Rough figures, taken from calculations and perturbed at random

When substitutional S on the O sublattice paired with a H atom at an interstitial site in monoclinic HfO2 is calculated with approximate HSE06 (remark: a level of S_O–H_i may be missing), the +1/-1 thermodynamic level (from VBM) is 3.95 eV.